Learned estimates of DFT results

formula	symmetry	method	result
Sr4Hf11O26	#1	ML-r²SCANh	optical dielectric constant 3.9
BeAlCrO4	#62	ML-r²SCAN+U and HSE06	optical dielectric constant 3.7
LiCdGaS3	#9	ML-r²SCAN	optical dielectric constant 4.8
Sr2PtZrO6	#87	ML-HSE	optical dielectric constant 4.8
NiSbF5	#2	ML-r²SCAN+U and HSE06	optical dielectric constant 2.6
Y2BiGaS6	P21/m	ML-r²SCAN and r²SCAN+rVV10	optical dielectric constant 6.6
Cd2Sn2SbP3	C2	ML-r²SCAN	electronic contribution to the dielectric constant from r2SCAN 13
Y3InO6	#36	ML-r²SCAN	optical dielectric constant 4.1
BaIF5	#8	ML-PBE0	optical dielectric constant 2.3
CsTlZnB2O5	#2	ML-r²SCANh	optical dielectric constant 2.9
β-BaP2O6	-	ML-r²SCAN	optical dielectric constant 2.6
ordered Rb2Te1.5S1.5	#1	ML-r²SCAN and r²SCAN+rVV10	optical dielectric constant 5.7
CoScAlO4	#76	ML-HSE	optical dielectric constant 3.8
Ti2TeO6	Pnma	ML-r²SCANh	optical dielectric constant 5.5
Ba4Zr3Sc2SN8	#63	ML-r²SCAN	optical dielectric constant 7.2
MgGe3O6	#1	ML-r²SCAN	electronic contribution to the dielectric constant from r2SCAN 3.8
Li3Na4Cd6In7O20	#82	ML-r²SCAN	electronic contribution to the dielectric constant from r2SCAN 4.2
CuLi2MgO3	#62	ML-r²SCAN	electronic contribution to the dielectric constant from r2SCAN 4.1
Al2NbVTe6	#1	ML-r²SCAN and r²SCAN+rVV10	optical dielectric constant 13
La3MoO6(BO3)	#173	ML-r²SCAN	optical dielectric constant 4.2
Ba2CaAl2GeTe7	#82	ML-r²SCAN and r²SCAN+rVV10	optical dielectric constant 7.6
Li9Mn7O16	#2	ML-HSE	optical dielectric constant 4.4
AgIN4	#14	ML-HSE	optical dielectric constant 4.2
CsRb2Li6P3	#59	ML-r²SCAN	electronic contribution to the dielectric constant from r2SCAN 5.3